## Ra2AuO2Br (space group R-3m), Ho on Au's site
ML-HSE results
remark: further charges may be stable; 4f levels left out
(0/-) CTL above the VBM: 3.35 eV

## Ag3TaS4 (space group P-43m), tantalum on the silver site
ML-HSE results
remark: further charges may be stable
(0/-) CTL above the VBM: 2.61 eV

## Mn3ZrS5 (space group C2/m), zirconium monovacancy
ML-HSE results
remark: further charges may be stable
(0/-) CTL above the VBM: 0.18 eV

## Cd3ZnSe4 (space group P-43m), lithium dopant on a zinc site
ML-HSE results
remark: further charges may be stable
(0/-) CTL above the VBM: 0.07 eV

## KCuS (space group Pnma), nitrogen dopant on a sulfur site
ML-r2SCAN+rVV10 with HSE06 band edges results
remark: further charges may be stable
(0/-) CTL above the VBM: 1.98 eV

## SrLaAgSe2S (space group Cmcm), nitrogen dopant on a sulfur site
ML-r2SCAN+rVV10 with HSE06 band edges results
remark: further charges may be stable
(0/-) CTL above the VBM: 0.40 eV

## BaSi7N10 (space group Pc), C on N's site
ML-HSE results
remark: further charges may be stable
(0/-) CTL above the VBM: 1.82 eV

## FeIn2SiSe6 (space group P-4), selenium monovacancy
ML-r2SCAN+rVV10 with HSE06 band edges results
remark: further charges may be stable
(0/-) CTL above the VBM: 1.61 eV